trigonal Mn$_3$Ta [P3m1, no. 156] by ML-r2SCAN meta-GGA → C11 244 GPa
hexagonal Al$_3$AgLa$_3$Si$_2$ [P$\bar{6}$2m, no. 189] by ML-r2SCAN meta-GGA → C11 95 GPa